Surrogate-model predictions (not simulated directly).

Calculations on rhombohedral In2TeS2 [R3m] with ML-r²SCAN+rVV10 yield a mean phonon frequency of 153 cm-1.
Calculations on Fm-3m Rb2Se(111) on Cmcm Ta3N5(110) with ML-r²SCAN+rVV10 yield an interface dipole of -2.55 eV.
With ML-r²SCAN+SOC, we obtain for triclinic PoS5Sb [P1] a conduction spin splitting of 134.7 meV.
With ML-r²SCAN+rVV10, we obtain for rhombohedral SnZnLaBr [R-3m] an electron density of states mass of 1.17 m_e.
With ML-r²SCAN shifted to the HSE06 gap, we obtain for monoclinic RbPaIn2O6 [C2/c] a direct absorption at 589 nm of 0.0 per μm.
Calculations on Ni6ZnRu5 [Cmmm] with ML-r²SCAN yield a daylight through a 10 nm film of 10.5 %.
With ML-r²SCAN, we obtain for hexagonal Ga3CoSn8 [P6_3mc] a reflectance (550 nm) of 70.4 %.
With ML-r²SCAN, we obtain for monoclinic Ac6N5F [C2/m] a states at Fermi level with spin-orbit coupling of 0.258 per eV per atom.